Surrogate-model predictions (not first-principles results)

We ran ML-DFT-r2SCAN on C1 Cr2 Ge2 La2 in C2/m and found that its ΔHf is -0.5 eV atom⁻¹. We ran ML-r2SCAN+rVV10 on Ca3 Se1 Te2 in P3̄m1 and found that its ΔHf is -2.1 eV atom⁻¹. We ran ML-DFT-HSE06 on H2 Mg1 O6 Se2 in P2₁/c and found that its ΔHf is -1.2 eV atom⁻¹. We ran ML-DFT-r2SCAN on Bi2 Pd1 Sr1 in P6₃/mmc and found that its ΔHf is -0.6 eV atom⁻¹.